Properties predicted by machine learning (not simulated directly).

## Sr<sub>2</sub>AuIn<sub>3</sub> [Cm], (021)-oriented surface
an ML model of the study of adsorption in HSE06 (starting from r²SCAN+rVV10's structures) results
ΔE<sub>ads</sub>(CO) at the HSE06 level: -0.6 eV

## a-B–Se–S (11 at.% B, 66 at.% Se and 23 at.% S)
ML-r²SCAN with HSE06's shift results
remark: a learned potential made the glass; this method failed a lab check
estimated Tauc optical gap: 1.7 eV

## amorphous Sb62Mg38 oxide
ML-r²SCAN+rVV10 results
remark: a learned potential made the glass
formation energy per atom (E<sub>form</sub>): -2.0 eV/atom

## IrO<sub>2</sub> contact on AlP (001)
ML-r2SCAN meta-GGA results
interfacial energy γ: -4.5 J m⁻²

## bilayer of HfTeS
ML-r²SCAN+rVV10 results
remark: this method failed a lab check
interfacial work of separation: 0.28 J m⁻²

## Lu<sub>2</sub>MgS<sub>4</sub> [C2/c]
ML-r²SCAN and r²SCAN+rVV10 results
total (electronic + ionic) dielectric constant: 13

## Nb<sub>3</sub>CrTe<sub>8</sub> [Pm]
ML-HSE06 hybrid DFT results
estimated electronic band gap: 0.0 eV

## Zr<sub>3</sub>AuC [Cmcm], (221)-oriented surface
ML-r2SCAN meta-GGA results
surface energy γ: 1.9 J m⁻²

## amorphous Hf92Al8 oxynitride with 40% N
ML-r²SCAN+rVV10 results
remark: a learned potential made the glass
elastic modulus (E): 166 GPa

## ReC [P-6m2], (21-31) surface
ML-r2SCAN meta-GGA results
workfunction: 4.6 eV

## Na<sub>2</sub>FeScB<sub>6</sub>C<sub>6</sub> [P312]
ML-r2SCAN meta-GGA results
enthalpy of formation: -0.2 eV/atom

## interface between Pb (001) and B-terminated W<sub>2</sub>B (001)
ML-r²SCAN+rVV10 results
remark: this method failed a lab check
ideal work of separation (W<sub>sep</sub>): 1.4 J m⁻²